Surrogate-model predictions

According to ML-estimated r2SCAN+rVV10, the I4/mmm HfH2(112)/F-43m AlP(110) interface (remark: this method failed a lab check: work of separation) has an ideal work of separation (W_sep) of 1.62 J/m².
At the ML-estimated r2SCAN+rVV10 level, the Pm-3m Ni3Ge(111)/F-43m AlSb(111)A interface (remark: this method failed a lab check: work of separation) shows an ideal work of separation (W_sep) of 1.93 J/m².
According to ML-estimated r2SCAN+rVV10, the Pnnm Zr2Se(010)/Fm-3m CoSi2(111) interface has an ideal work of separation (W_sep) of 3.36 J/m².
According to ML-estimated r2SCAN+rVV10, Cu3Au(111) on Si-ended Mo5Si3(110) (W5Si3 structure) (remark: this method has passed no lab check, and failed one on pairs that react) has a separation work of 2.68 J/m².
At the ML-estimated r2SCAN+rVV10 level, the I4/mcm Ba3SiO5(001)/I41/a SrZnF4(101) interface shows an ideal work of separation (W_sep) of 1.16 J/m².
At the ML-estimated r2SCAN+rVV10 level, the P6/mmm SrPd5(10-10)/I-42d MgSiAs2(110) interface (remark: this method failed a lab check: work of separation) shows an ideal work of separation (W_sep) of 2.88 J/m².
At the ML-estimated r2SCAN+rVV10 level, Ti(0001)/HfO2(−111) (baddeleyite structure) (remark: this method failed a lab check: a work of adhesion's change between two substrates) shows a separation work of 2.55 J/m².
According to ML-estimated r2SCAN+rVV10, the P63/mcm Zr5Ge3(10-10)/Cmcm ZrGe2(021) interface has an ideal work of separation (W_sep) of 2.92 J/m².
At the ML-estimated r2SCAN+rVV10 level, the Fm-3m Rh(100)/P63/mmc Tc(0001) interface shows an ideal work of separation (W_sep) of 5.36 J/m².
At the ML-estimated r2SCAN+rVV10 level, Pm-3m LaSn3(111) on C2/m NbAs2(20-1) shows an ideal work of separation (W_sep) of 1.63 J/m².
At the ML-estimated r2SCAN+rVV10 level, the R-3m NaInS2(10-11)/R-3c ZnCO3(10-14) interface shows an ideal work of separation (W_sep) of 0.39 J/m².
At the ML-estimated r2SCAN+rVV10 level, the Pnma LaScO3(100)/Pnma CaZrO3(100) interface shows an ideal work of separation (W_sep) of 3.06 J/m².
According to ML-estimated r2SCAN+rVV10, the P6/mmm TiB2(10-12)/P63/mmc Hf(10-11) interface has an ideal work of separation (W_sep) of 5.39 J/m².
According to ML-estimated r2SCAN+rVV10, R-3m BaGeF6(01-12) on Fm-3m CaO(100) has an ideal work of separation (W_sep) of 0.45 J/m².
At the ML-estimated r2SCAN+rVV10 level, the I4/m Nb5Se4(110)/P3121 BeF2(10-10) interface (remark: this method failed a lab check: work of separation) shows an ideal work of separation (W_sep) of 0.61 J/m².
According to ML-estimated r2SCAN+rVV10, the Fd-3m NdMg2(111)/Pm-3n Nb3Ge(111) interface has an ideal work of separation (W_sep) of 2.72 J/m².